None of the values below was calculated or measured; each is a machine-learned estimate of what the named method would yield. Some random noise has been added.

Based on ML-estimated HSE06 hybrid DFT, the binding energy (positive if they attract) (between neutral defects) for Bi on O's site next to interstitial Ag in theta-Al2O3 (C2/m) is estimated at about 2.57 eV.
Using ML-estimated HSE06 hybrid DFT, we find that the interstitial-to-cluster binding energy for a cluster of one In substituted next to a vacancy in diamond cubic silicon after capturing a single silver interstitial (remark: all defects neutral) is 4.04 eV.
Method: ML-estimated HSE06 hybrid DFT; property: defect-pair binding energy; structure: an adsorbed niobium atom and a single cobalt atom replacing Te side by side in 1L-MoTe2 (remark: all defects neutral); value: about 1.5 eV.
[ML-estimated HSE06 hybrid DFT] The binding energy (positive means attraction) for neutral pair from neutral constituents for Sn on Si's site next to Zn on Si's site in zinc-blende SiGe (F-43m, an ordered alloy) is about 0.6 eV.
Estimated work of separation after relaxation for the Ni(111)/ZnAl2O4(001) boundary decorated with hydrogen at 3.1 atoms per nm² (remark: not checked against measurements) (ML-estimated r2SCAN meta-GGA): 1.29 J/m².
As for a film of Ir(111) on KCl(001) with 0.60 ML of hydrogen at the interface (remark: not checked against measurements), the relaxed separation work with ML-estimated r2SCAN meta-GGA comes out at 0.0 J/m².
Based on ML-estimated HSE06 hybrid DFT, the pair binding energy for 1L-MoS2 with substitutional hydrogen on the S site sitting right next to a single tungsten adatom (remark: all defects neutral) is estimated at 1.38 eV.
Result for an overlayer of In(101) on LiNbO3(11-20) with an amount of oxygen equivalent to 0.83 ML at the buried interface (remark: not checked against measurements), ML-estimated r2SCAN meta-GGA level, interfacial work of separation: 0.92 J/m².
ML-estimated r2SCAN meta-GGA puts the separation energy per unit area (after relaxation, impurity kept on the side that minimizes the energy) for an overlayer of Al(001) on ReB2(10-10) with chlorine impurities at 1.1e15 cm⁻² at the buried interface (remark: not checked against measurements) at 0.88 J/m².
With the ML-estimated HSE06 hybrid DFT functional, the pairing energy (neutral pair from neutral constituents, positive if bound) for a pair made of F at an interstitial site and vanadium substituting for Al in θ-aluminum(III) oxide works out to 5.42 eV.
